ThPaZr2Sb2 in #21 by ML-r2SCAN -> predicted band gap 0.00 eV
CdNp2Ta2C2 in #164 by ML-r2SCAN -> predicted band gap 0.00 eV
ThHf3Zr4OS23 in #9 by ML-TASK -> predicted band gap 1.77 eV
Bi8Ge7RuTe20 in #8 by ML-r2SCAN+rVV10 -> predicted band gap 0.39 eV
Ti5B9C in #38 by ML-r2SCAN -> predicted band gap 0.00 eV
TaMoSi2 in P63/mmc by ML-r2SCAN -> predicted band gap 0.00 eV
SrAg5Ga2 in Immm by ML-r2SCAN -> predicted band gap 0.00 eV
Sr6GaN5 in #193 by ML-r2SCAN -> predicted band gap 0.61 eV
Tm2Mn4SiSn3Ir4 in #8 by ML-r2SCAN (remark: 4f levels left out) -> predicted band gap 0.00 eV
Ti5VMn6 in Immm by ML-r2SCAN -> predicted band gap 0.00 eV
Li2MnVSe4 in P2/m by ML-r2SCAN -> predicted band gap 0.00 eV
Ho3Ga2 in #140 by ML-r2SCAN (remark: 4f levels left out) -> predicted band gap 0.00 eV